{"compound": "Pd(111) bonded to Ta3N5(011) (pseudobrookite structure)", "method": "ML-r2SCAN+rVV10 with HSE06 band edges", "electron barrier [eV]": 0.52}
{"compound": "PdIrCuIn", "space_group": "#216", "method": "ML-r²SCAN", "plasma frequency [eV]": 5.51}
{"compound": "film of PdSi(101) [Pnma] on InP(100) [F-43m]", "method": "ML-r2SCAN+rVV10", "remark": "this method failed a lab check", "work of separation [J/m²]": 1.85}
{"compound": "Cu2MgSiTeSe3", "space_group": "#8", "system": "I dopant on a Se site (ISe)", "method": "ML-r2SCAN with HSE06 band edges", "remark": "further charges may be stable", "transition level above valence band (0/-1) [eV]": 1.55}
{"compound": "Nd2TaNbO8", "space_group": "C2", "method": "ML-r2SCAN, quasi-harmonic to first order", "mean linear thermal expansion at 300 K by r2SCAN [10⁻⁶/K]": 11.6}
{"compound": "SrBa3Si2", "space_group": "Pmc21", "system": "La on Ba's site", "method": "ML-r2SCAN with HSE06 band edges", "remark": "further charges may be stable", "transition level above valence band (+1/0) [eV]": 0.47}
{"compound": "non-crystalline Al0.87Hf0.13O0.63N0.63", "method": "ML-r2SCAN with HSE06's shift", "remark": "a learned potential made the glass; this method failed a lab check", "predicted Tauc gap [eV]": 4.14}
{"compound": "Ag2GeO3(011) [P212121]/MoSe2(0001) [P63/mmc] stack", "method": "ML-r2SCAN+rVV10 with HSE06 band edges", "valence offset (film less substrate) [eV]": -0.18}